Surrogate-model predictions

We ran ML-estimated HSE06 on Nb at a Hf site paired with Zr on the Hf site in monoclinic HfO2 and found that its binding energy (positive if they attract) (Nb_Hf(0) + Zr_Hf(0) → Nb_Hf–Zr_Hf(0)) is 0 eV.